Properties predicted by machine learning for real and hypothetical materials.

Na9Mg4Ag3P2IBr13 (space group I-42m) | ML-r²SCAN+rVV10 | me*: 0.34 m_e
film of hafnium digermanide on N-terminated diamond (001) | ML-r²SCAN with HSE06 band edges (remark: this method failed a lab check) | electron Schottky barrier: 3.25 eV
KSc7Ni16B7Ru7Pt2 (space group P4mm) | ML-DFT-r2SCAN | ħω_p: 2.66 eV
Sr3In2(FeO4)4(010) surface (space group P21/c) | ML-DFT-r2SCAN | valence band maximum below the vacuum level: 5.29 eV
Ba3Li2La3Cu5S11(10-1) surface (space group P-1) | ML-r²SCAN+rVV10 | surface formation energy: 0.64 J m-2
Sc3HfC (space group P63/mmc) | ML-DFT-r2SCAN | estimated band gap: 0.00 eV
hafnium oxide with a MoSb metal gate | ML-DFT-r2SCAN (remark: a learned potential made the glass) | W_sep (unrelaxed): 0.33 J m-2
potassium rubidium indium oxide (K2Rb3InO4) (space group P21/c) | ML-DFT-r2SCAN | me*: 0.42 m_e
MgAl5B5O16 (space group P3m1) | ML-r²SCAN+U and HSE06 | static dielectric constant κ: 7.2
β-Al0.5In0.25Ga1.25O3–β-AlIn0.5Ga0.5O3 heterointerface on β-Al1.5Ga0.5O3(010) | an ML model of a dielectric-dependent hybrid + SOC (remark: this method failed a lab check) | conduction band lineup (β-AlIn0.5Ga0.5O3 measured from β-Al0.5In0.25Ga1.25O3): -0.26 eV
KNaUBr6 (space group P21/c) | ML-r²SCAN+U+rVV10 and HSE06 | electronic dielectric constant: 2.98
sodium tungsten oxide (Na4WO5) (space group I4) | ML-DFT-r2SCAN | bulk modulus B: 65 GPa
Hg0.4375Cd0.5625S0.6875Se0.3125–In0.125Al0.1875Ga0.6875As heterointerface on GaAs(001) | ML-HSE06 + SOC (remark: this method failed a lab check) | valence band lineup (Hg0.4375Cd0.5625S0.6875Se0.3125 measured from In0.125Al0.1875Ga0.6875As): -0.61 eV
BaPbCl2F2(110) surface (space group P4mm) | ML-r²SCAN+rVV10 | valence band maximum below the vacuum level: 6.67 eV
Ba2ZrSbNO8(100) surface (space group P-1) | an ML model of the study of adsorption in HSE06+D4 (starting from r²SCAN+rVV10's structures) | CO adsorption energy (HSE06+D4): -0.36 eV
ZrCdGa4As4Se3 (space group C2/c) | ML-HSE06 with spin-orbit coupling where it matters, averaged at 300 K, over all directions | direction-averaged hole mass from HSE06: 0.43 m_e